Predictions of a model fitted to DFT for real and hypothetical materials

When hexagonal Ti3V2P3 (0001) in P63/mcm is calculated with ML-r2SCAN meta-GGA, the work function is 3.59 eV.
When a CuZn (110) coating on matlockite-structured LaOBr (001) is calculated with ML-r2SCAN+rVV10 with HSE06 band edges, the electron barrier is 1.93 eV.
We ran ML-r2SCAN with HSE06's shift on amorphous Ge26Te35S39 (remark: a learned potential made the glass; this method failed a lab check) and found that its predicted Tauc gap is 0.97 eV.
We ran ML-r2SCAN meta-GGA on orthorhombic Au7Mo2Pt in Cmmm and found that its plasma frequency is 4.59 eV.
We ran ML-r2SCAN+rVV10 on tetragonal Li2CdGeS4 (101) in I-4 (from the bulk band edges) and found that its ionization energy is 6.27 eV.
We ran ML-r2SCAN+rVV10 with HSE06 band edges on F-43m GaP (110) on top of P63/m LaBr3 (10-11) and found that its valence offset (film less substrate) is 1.91 eV.
When the (100) surface of Ag8Zn7In3 in Cmmm is calculated with ML-RPBE, the adsorption energy of O by RPBE is 0.70 eV.
We ran ML-r2SCAN meta-GGA on the (11-20) surface of K2I3O8(IO3) in P63 and found that its ionization energy is 6.93 eV.
When monoclinic barium iodate in P21 is calculated with ML-r2SCAN+rVV10, the mean electron effective mass is 2.24 m_e.
We ran ML-r2SCAN+rVV10 on an Au (111) coating on FeB-structured TiSi (210) (remark: this method failed a lab check) and found that its work of separation is 2.51 J/m².
We ran ML-r2SCAN meta-GGA on orthorhombic Fe3CoIr2 in Cmmm and found that its bulk modulus is 227 GPa.
We ran ML-r2SCAN meta-GGA on tetragonal Ir5Be3Si2 in I4/m and found that its shear modulus is 133 GPa.
We ran ML-HSE06 hybrid DFT on Ba2La4In2Sn3S9 in Pmn21 and found that its predicted band gap is 0.40 eV.
When amorphous Cu55Ti45 oxide is calculated with ML-r2SCAN+rVV10 (remark: a learned potential made the glass), the Young's modulus is 97 GPa.
When monoclinic ordered SeBr0.5I0.5 in C2/m is calculated with ML-r2SCAN+rVV10, the mean electron effective mass is 0.276 m_e.
We ran ML-r2SCAN with HSE06 band edges on Zr replacing Sm (ZrSm) in tetragonal Sm2Ti2O5S2 in I4/mmm (growth conditions giving the lowest defect formation energy) (remark: further charges may be stable) and found that its formation energy with Fermi level in mid gap is -0.31 eV.